| crystal | symmetry | system | method | result |
|---|---|---|---|---|
| YF2B6 | P6/mmm | (0001) surface | ML-RPBE | adsorption energy of C by RPBE 3.69 eV |
| ScSbTe3(11-20) surface | R3m | - | an ML model of the study of adsorption in HSE06 (starting from r2SCAN+rVV10's structures) | adsorption energy of H by HSE06 0.27 eV |
| TiPt2(11-20) surface | R3m | - | an ML model of the study of adsorption in HSE06 (starting from r2SCAN's structures) | adsorption energy of S by HSE06 -2.29 eV |
| Co3IrTe8(001) surface | C2/m | - | ML-r2SCAN meta-GGA | adsorption energy of S by r2SCAN 0.36 eV |
| ScWMo4(20-1) surface | C2/m | - | ML-r2SCAN meta-GGA | adsorption energy of C by r2SCAN 0.73 eV |
| LiHg2AlS4(010) surface | Cm | - | an ML model of the study of adsorption in HSE06 (starting from r2SCAN's structures) | adsorption energy of CO by HSE06 -0.32 eV |
| Ta4Ga2C(021) surface | Pbam | - | ML-RPBE | adsorption energy of Cl by RPBE -2.27 eV |
| Ni3Rh4Si | I4/mmm | (101) surface | ML-RPBE | adsorption energy of Cl by RPBE -1.03 eV |
| HfTa5N5(010) surface | C2/m | - | ML-RPBE | adsorption energy of CO by RPBE -2.21 eV |
| LaW2As5(110) surface | P21/m | - | ML-RPBE | adsorption energy of C by RPBE 2.83 eV |
| W2O4(P2O7) | Pnma | (100) slab | an ML model of the study of adsorption in HSE06 (starting from r2SCAN's structures) | adsorption energy of OH by HSE06 2.18 eV |
| TaPt3Ga2 | P-3m1 | (0001) surface | ML-RPBE | adsorption energy of S by RPBE -0.29 eV |
| Sr10InSn5(310) surface | I422 | - | an ML model of the study of adsorption in HSE06 (starting from r2SCAN's structures) | adsorption energy of H by HSE06 -0.72 eV |
| Zr2CTe(0001) surface | R3m | - | ML-r2SCAN meta-GGA | adsorption energy of H2O by r2SCAN -1.25 eV |
| Co8Ni3 | C2/m | (001) surface | ML-RPBE | adsorption energy of OH by RPBE -0.17 eV |
| ZrTi4Zn(111) surface | P4/mmm | - | an ML model of the study of adsorption in HSE06 (starting from r2SCAN's structures) | adsorption energy of F by HSE06 -2.70 eV |
| Ag3GaI4(10-10) surface | P63/mmc | - | an ML model of the study of adsorption in HSE06+D4 (starting from r2SCAN+rVV10's structures) | adsorption energy of CO by HSE06+D4 -0.29 eV |
| EuAgSb2(112) surface | P4/nmm | - | an ML model of the study of adsorption in HSE06 (starting from r2SCAN's structures) | adsorption energy of H by HSE06 0.01 eV |
| W4Ru2OsGa5(111) surface | P4/mmm | - | ML-r2SCAN meta-GGA | adsorption energy of F by r2SCAN -1.29 eV |
| Mg3Sn(001) surface | Pmmn | - | ML-RPBE | adsorption energy of H by RPBE -0.12 eV |
| Lu2ZnC | P63/mmc | (0001) surface | ML-r2SCAN meta-GGA | adsorption energy of F by r2SCAN -3.47 eV |
| Cu3Er3S8(0001) surface | P3m1 | - | ML-RPBE | adsorption energy of C by RPBE 3.83 eV |
| Fe2Zn(0001) surface | P-3m1 | - | ML-RPBE | adsorption energy of O by RPBE 0.10 eV |
| MgZn3Te4(110) surface | Pmn21 | - | an ML model of the study of adsorption in HSE06+D4 (starting from r2SCAN's structures) | adsorption energy of O by HSE06+D4 1.30 eV |